Machine-learning estimates, not calculations

ML-estimated r2SCAN+rVV10 predicts that a Ca(100) (Fm-3m)/YSi(010) (Cmcm) junction has a work per unit area to separate the interface into two free surfaces of 1.13 J/m2.

ML-estimated r2SCAN+rVV10 predicts that a Re(10-10) (P63/mmc)/SiS2(010) (Ibam) junction (remark: this method failed a lab check: work of separation) has a work per unit area to separate the interface into two free surfaces of 2.01 J/m2.

ML-estimated r2SCAN+rVV10 gives Pm-3m TiRu(111) on Pm-3m LaCd(111) a work per unit area to separate the interface into two free surfaces of 3.28 J/m2.

ML-estimated r2SCAN+rVV10 predicts that an YPt2(111) (Fd-3m)/Tm(0001) (P63/mmc) junction has a work per unit area to separate the interface into two free surfaces of 3.89 J/m2.